Machine-learning estimates, not calculations

{"compound": "ferroelectric orthorhombic HfO2", "system": "vacant O site beside substitutional W on the Hf sublattice", "method": "estimated HSE06", "Fermi-level-dependent binding energy at the host's own trapped hole's level [eV]": -0.22}